Machine-learning estimates, not calculations

According to ML-estimated r2SCAN+rVV10, lithium(110) bonded to PdCoO2(01−12) (remark: this method has passed no lab check, and failed one on pairs that react) has a work of separation (WoS) of 2.6 J m-2.
According to ML-estimated r2SCAN+rVV10, rhombohedral KNdS2(10-14) grown on orthorhombic silicon disulfide (010) has a work of interfacial separation of 0.2 J m-2.
At the ML-estimated r2SCAN+rVV10 level, Cmce Ga(001) on I4/mmm Bi2O2Se(103) (remark: this method failed a lab check: work of separation) shows a work of interfacial separation of 0.8 J m-2.
At the ML-estimated r2SCAN+rVV10 level, Rh(111) on CoSi2(111) (fluorite structure) (remark: this method has passed no lab check, and failed one on pairs that react) shows a work of separation (WoS) of 4.7 J m-2.